These calculated values have been blurred a little, so none is exact

## h-BN (P63/mmc), Mg-on-B substitution paired with Al at a site normally held by B at nearest-neighbour distance
approximate HSE06 results
remark: Al_B–Mg_B(+1) has rearranged away from the named sites; Al_B–Mg_B(0) has rearranged away from the named sites
position of the +1/0 level above the VBM: 1.05 eV

## silicon, complex of Pt at a Si site and an extra, interstitial H atom
approximate HSE06 results
binding energy (positive if they attract) (between neutral defects): 2.09 eV

## Hf0.5Zr0.5O2 in hafnia's polar orthorhombic form, with Hf and Zr in alternate (001) planes, F in place of one O atom paired with a F atom occupying an O site
approximate HSE06 results
association energy for F_O(-1) + F_O(-1) → F_O–F_O(-2): 0.81 eV

## β-Ga2O3, Hf at a Ga site paired with S substituting for O
approximate HSE06 results
remark: Hf_Ga–S_O(+5) may not be converged; the host may rearrange around Hf_Ga–S_O(+5)
energy of the +5/+3 transition above the valence band top: 0.48 eV